All values below are estimates from a machine-learned model of what the named method would give, not calculations or measurements. Some random noise has been added.

ML-estimated r2SCAN+rVV10 predicts the work of separation for an overlayer of W(110) on B-terminated aluminium diboride-structured HfB2(0001) with fluorine at a coverage of 0.42 ML at the buried interface (remark: this method has passed no lab check, and failed one on pairs that react) to be 1.60 J m-2.
Within ML-estimated r2SCAN+rVV10, the separation energy per unit area (after relaxation, impurity kept on the side that minimizes the energy) for the Sn(100)/B-terminated aluminium diboride-structured ZrB2(0001) interface after the addition of 2.7 zirconium atoms per square nanometre (remark: this method has passed no lab check, and failed one on pairs that react) comes to about 2.50 J m-2.
Modelling a layer of Pd(111) on a substrate of In2O3(11-20) (corundum type) with carbon at a coverage of 0.21 ML sandwiched between them (remark: not checked against measurements) with ML-estimated DFT (r2SCAN), one finds that the work of separation is 1.1 J m-2.
ML-estimated r2SCAN+rVV10 interfacial work of separation (both surfaces relaxed, impurity retained by the one that binds it more strongly) for Ag(111) in contact with SiO2(001) (α-cristobalite type) across an interface containing 11.8 atoms/nm² of carbon (remark: this method failed a lab check: a work of adhesion's change between two substrates): 0.5 J m-2.
At the ML-estimated r2SCAN+rVV10 level, the interfacial work of separation for Au(001) bonded to In2O3(110) (bixbyite type) with 0.56 ML of carbon in between (remark: this method failed a lab check: a work of adhesion's change between two substrates) is 1.2 J m-2.
If ML-estimated DFT (r2SCAN) is used for the Ag(111)/SiO2(001) (α-cristobalite type) interface after the addition of 1.3e15 oxygen atoms per square centimetre (remark: not checked against measurements), the resulting relaxed film-substrate work of separation is 1.90 J m-2.
The ML-estimated r2SCAN+rVV10 work of adhesion (energy per area to part the interface into relaxed surfaces, leaving the impurity where the energy is lower) for the interface between Tl(0001) and TaN-terminated TaN(11-21) (ε-TaN type) containing 8.6 atoms of nitrogen per square nanometre (remark: this method has passed no lab check, and failed one on pairs that react) is 0.7 J m-2.
Using ML-estimated DFT (r2SCAN), we find that the work of separation (relaxed separated slabs minus the joined interface, per unit area, with the impurity on its preferred side) for the Ga(010)/TiO2(110) (rutile type) junction incorporating aluminum impurities at 1.0e15 cm⁻² (remark: not checked against measurements) is 1.4 J m-2.
Our ML-estimated DFT (r2SCAN) estimate of the relaxed separation energy per unit area for Pt(111) bonded to Ga-terminated 211 MAX-structured Ti2GaC(0001) with 8.8 atoms/nm² of aluminum in between (remark: not checked against measurements) is about 2.3 J m-2.
The ML-estimated DFT (r2SCAN) data give the relaxed separation work (lower of the values for leaving the impurity on the film or on the substrate) for an overlayer of Li(110) on B-terminated aluminium diboride-structured TiB2(0001) with an amount of boron equivalent to 1.11 ML at the buried interface (remark: not checked against measurements) as 2.5 J m-2.
The value we adopt for the ML-estimated DFT (r2SCAN) relaxed separation work of Ag(001) on Si-terminated A15-structured V3Si(111) with an amount of oxygen equivalent to 1.14 ML between them (remark: not checked against measurements) is 0.82 J m-2.
Estimated work of separation (relaxed separated slabs minus the joined interface, per unit area, with the impurity on its preferred side) for Pb(111) on scheelite-structured HfGeO4(112) with chlorine at an areal density of 3.9 nm^-2 between them (remark: this method failed a lab check: a work of adhesion's change between two substrates) (ML-estimated r2SCAN+rVV10): about 1.2 J m-2.
The ML-estimated r2SCAN+rVV10 prediction for the separation energy per unit area (after relaxation, impurity kept on the side that minimizes the energy) of orthorhombic perovskite-structured LaScO3(100) coated with Rh(001), with 6.6 chlorine atoms per square nanometre at the boundary (remark: this method failed a lab check: a work of adhesion's change between two substrates) is about 0.8 J m-2.
Within the ML-estimated r2SCAN+rVV10 approximation, the relaxed adhesion energy (work per area to split the interface, minimized over which surface keeps the impurity) for NiAl(110) on rhenium diboride-structured ReB2(10-10) with fluorine at 6.9 atoms per nm² where the two meet (remark: this method has passed no lab check, and failed one on pairs that react) takes the value 1.4 J m-2.
Within the ML-estimated r2SCAN+rVV10 approximation, the work of adhesion (energy per area to part the interface into relaxed surfaces, leaving the impurity where the energy is lower) for the Zn(0001)/C-terminated tungsten carbide-structured WC(0001) stack with 13.7 atoms of hydrogen per square nanometre between the layers (remark: this method has passed no lab check, and failed one on pairs that react) takes the value 0.3 J m-2.
The predicted relaxed film-substrate work of separation for a film of NiAl(110) on C40-structured VSi2(11-21) with chromium impurities at 7.6e14 cm⁻² at the interface (remark: this method has passed no lab check, and failed one on pairs that react), using ML-estimated r2SCAN+rVV10, is 3.49 J m-2.
